These calculated values have been blurred a little, so none is exact

approximate HSE06 run on hexagonal La2O3, complex of a N substitutional on O and a Sr substitutional on La (remark: the host may rearrange around N_O–Sr_La(+2); the host may rearrange around N_O(+3); N_O(+3) may not be converged) finished: binding energy E_b (N_O⁺³ + Sr_La⁻¹ -> (N_O-Sr_La)⁺², > 0 is attractive) = 0.93 eV
approximate HSE06 run on wurtzite AlN in P63mc, Mg on Al's site next to Zn on Al's site finished: binding energy E_b (E_F at midgap, > 0 is attractive) = -0.43 eV
approximate HSE06 run on Si, Te–vacancy pair finished: binding energy E_b (E_F at the VBM, > 0 is attractive) = 1.63 eV
approximate HSE06 run on GaN, complex of a P substitutional on N and the Ga self-interstitial finished: binding energy E_b (neutral defects, > 0 is attractive) = 0.36 eV
approximate HSE06 run on monoclinic HfO2 in P21/c, Lu on Hf's site next to interstitial F (remark: Lu_Hf–F_i(0) can rearrange into a lower defect; the host may rearrange around Lu_Hf–F_i(0); Lu_Hf–F_i can rearrange into a lower defect; F_i(+1) can rearrange into a lower defect; F_i can rearrange into a lower defect) finished: binding energy E_b (Lu_Hf⁻¹ + F_i⁺¹ -> (Lu_Hf-F_i)⁰, > 0 is attractive) = 0.76 eV
approximate HSE06 run on beta-Ga2O3 in C2/m, oxygen divacancy finished: binding energy E_b (E_F at midgap, > 0 is attractive) = -0.87 eV
approximate HSE06 run on 3C-SiC in F-43m, complex of a C-on-Si antisite and a C-on-Si antisite finished: binding energy E_b (C_Si⁰ + C_Si⁰ -> (C_Si-C_Si)⁰, > 0 is attractive) = -0.04 eV
approximate HSE06 run on monoclinic ZrO2, complex of a Nb substitutional on Zr and a Sr substitutional on Zr finished: binding energy E_b (Nb_Zr⁰ + Sr_Zr⁻² -> (Nb_Zr-Sr_Zr)⁻², > 0 is attractive) = -0.26 eV
approximate HSE06 run on bixbyite In2O3, complex of a F substitutional on O and a Mo substitutional on In finished: binding energy E_b (neutral defects, > 0 is attractive) = -1.17 eV
approximate HSE06 run on rutile SnO2 in P42/mnm, F on O's site next to Ta on Sn's site finished: binding energy E_b (F_O⁺¹ + Ta_Sn⁺¹ -> (F_O-Ta_Sn)⁺², > 0 is attractive) = -0.5 eV
approximate HSE06 run on ZnO, complex of a Sn substitutional on Zn and a Sn substitutional on Zn finished: binding energy E_b (Sn_Zn⁺¹ + Sn_Zn⁺¹ -> (Sn_Zn-Sn_Zn)⁺², > 0 is attractive) = 0.14 eV
approximate HSE06 run on HfZrO4 in Pc, Mg on Hf's site next to Sc on Hf's site, an ordered alloy finished: binding energy E_b (E_F at the CBM, > 0 is attractive) = -0.21 eV
approximate HSE06 run on 2H-MoS2 in P63/mmc, vacancy of Mo next to a vacancy of S (remark: a lower state of v_Mo–v_S(-1) may be missing) finished: binding energy E_b (V_Mo⁻¹ + V_S⁰ -> (V_Mo-V_S)⁻¹, > 0 is attractive) = 2.37 eV
approximate HSE06 run on beta-Si3N4, complex of an Al substitutional on Si and a C substitutional on Si finished: binding energy E_b (neutral defects, > 0 is attractive) = 1.41 eV
approximate HSE06 run on θ-Al2O3 in C2/m, Mg on Al's site next to a vacancy of Al (remark: Mg_Al–v_Al(-3) may not be converged; Mg_Al–v_Al can rearrange into a lower defect) finished: binding energy E_b (Mg_Al⁻¹ + V_Al⁻² -> (Mg_Al-V_Al)⁻³, > 0 is attractive) = -0.62 eV